ML-r2SCAN+rVV10 with HSE06 band edges predicts that PZT 50/50 (100) [perovskite (110)] deposited on germanium monosulfide (001) has a valence offset (film less substrate) of -1.77 eV.
ML-r2SCAN+rVV10 with HSE06 band edges predicts that praseodymium nitride (100) deposited on tungsten diselenide (0001) (remark: 4f levels left out) has a valence offset (film less substrate) of 0.80 eV.
ML-r2SCAN+rVV10 with HSE06 band edges gives phosphorus (010) deposited on silica (101) [P41212] a valence offset (film less substrate) of 4.67 eV.
ML-r2SCAN+rVV10 with HSE06 band edges gives argon (110) deposited on tantalum pentoxide (100) a valence offset (film less substrate) of -2.33 eV.
ML-r2SCAN+rVV10 with HSE06 band edges gives barium fluoride (110) deposited on strontium fluoride (110) a valence offset (film less substrate) of 0.09 eV.
ML-r2SCAN+rVV10 with HSE06 band edges gives potassium triselenide (100) deposited on praseodymium oxyselenide (01-11) (remark: 4f levels left out) a valence offset (film less substrate) of -0.14 eV.
ML-r2SCAN+rVV10 with HSE06 band edges predicts that R-3m KHoS2(0001) on R-3m Sb2Te2Se(0001) (remark: 4f levels left out) has a valence offset (film less substrate) of 0.32 eV.
ML-r2SCAN+rVV10 with HSE06 band edges predicts that cubic zinc sulfide (110) deposited on ScAl3N4 (010) [wurtzite (11-20)] has a valence offset (film less substrate) of 0.55 eV.